A fitted model's guesses

| Compound | Symmetry | Method | Result |
|---|---|---|---|
| Ca2Mg4Ta2SbO12 | P-1 | ML-hybrid DFT (HSE06) | ion-clamped dielectric constant 4.11 |
| Ba1 Ca1 S2 | P6_3/mmc, No. 194 | ML-hybrid DFT (HSE06) | ion-clamped dielectric constant 4.47 |
| Li1 N14 Sb1 | P2, No. 3 | ML-DFT (r2SCAN) | ion-clamped dielectric constant 3.35 |
| Cs2 Ge1 O5 Zr1 | Cmcm, No. 63 | ML-DFT (r2SCAN) | clamped-ion permittivity ε∞ computed with the r2SCAN functional 3.40 |
| Ni1 O6 V2 | Pbcn, No. 60 | ML-r²SCAN+U and HSE06 | ion-clamped dielectric constant 6.29 |
| Cl5 F1 Rb2 V1 | I4mm, No. 107 | ML-r²SCAN+U and HSE06 | ion-clamped dielectric constant 2.86 |
| O11 Sb2 W2 | R-3m, No. 166 | ML-r²SCAN+U | ion-clamped dielectric constant 3.80 |
| Li2 O7 W2 | Ima2, No. 46 | ML-DFT (r2SCAN) | ion-clamped dielectric constant 4.40 |
| As1 B2 Sb1 | I-42d, No. 122 | ML-DFT (r2SCAN) | clamped-ion permittivity ε∞ computed with the r2SCAN functional 10.9 |
| Ag2 In1 La1 S4 | P-4, No. 81 | ML-DFT (r2SCAN) | clamped-ion permittivity ε∞ computed with the r2SCAN functional 7.09 |
| Cr3 Cs1 Se3 | P6_3/m, No. 176 | ML-hybrid DFT (HSE06) | ion-clamped dielectric constant 6.21 |
| Zr3GeO8 | I-42m | ML-hybrid DFT (HSE06) | ion-clamped dielectric constant 4.47 |
| O8 Ra1 Rb3 Re1 Sn1 | P-1, No. 2 | ML-hybrid DFT (HSE06) | ion-clamped dielectric constant 3.17 |
| Ba2 Co1 O4 Zn1 | Pmma, No. 51 | ML-r²SCAN+U and HSE06 | ion-clamped dielectric constant 3.99 |
| Cs2Li2SiS4 | P-1 | ML-r²SCAN and r²SCAN+rVV10 | ion-clamped dielectric constant 3.56 |
| Ag3 Bi1 Se3 | Pmn2_1, No. 31 | ML-DFT (r2SCAN) | clamped-ion permittivity ε∞ computed with the r2SCAN functional 10.6 |
| Os3TiO8 | I-42m | ML-DFT (r2SCAN) | ion-clamped dielectric constant 14.5 |
| Cr1 K1 Te2 | Fd-3m, No. 227 | ML-hybrid DFT (HSE06) | ion-clamped dielectric constant 9.0 |
| NaSrGaF6 | P212121 | ML-DFT (r2SCAN) | clamped-ion permittivity ε∞ computed with the r2SCAN functional 2.06 |
| DySbSe4 | P2/c | ML-r²SCAN0 | ion-clamped dielectric constant 9.8 |
| Cr1 Li2 Mo1 O9 V2 | Cc, No. 9 | ML-hybrid DFT (HSE06) | ion-clamped dielectric constant 5.18 |
| LiCaP | P63/mmc | ML-HSEsol | ion-clamped dielectric constant 7.06 |
| BiGaO3 | Pnma | ML-hybrid DFT (HSE06) | ion-clamped dielectric constant 5.76 |
| Li2 Se4 Si1 Sr1 | I-42m, No. 121 | ML-DFT (r2SCAN) | clamped-ion permittivity ε∞ computed with the r2SCAN functional 5.06 |
| Ge2 Mg1 Mn1 O6 | P-3m1, No. 164 | ML-hybrid DFT (HSE06) | ion-clamped dielectric constant 3.40 |
| Bi2 La2 O4 S1 Te1 | I-42m, No. 121 | ML-hybrid DFT (HSE06) | ion-clamped dielectric constant 8.9 |
| Sc7ZnCu23O45 | P-1 | ML-r²SCAN+U and HSE06 | ion-clamped dielectric constant 8.5 |
| Ca2 Mo3 O8 | P6_3mc, No. 186 | ML-hybrid DFT (HSE06) | ion-clamped dielectric constant 4.58 |
| C7H14AgF3O3S4Si | P2_1, No. 4 | ML-hybrid DFT (HSE06) | ion-clamped dielectric constant 2.67 |
| B10 N4 O9 | P-6, No. 174 | ML-DFT (r2SCAN) | clamped-ion permittivity ε∞ computed with the r2SCAN functional 2.62 |
| Br1 O8 Pa3 | C2/m, No. 12 | ML-r²SCAN and r²SCAN+rVV10 | ion-clamped dielectric constant 5.69 |
| Ga1 Mn1 Ni1 O5 Sr1 | C2, No. 5 | ML-hybrid DFT (HSE06) | ion-clamped dielectric constant 4.07 |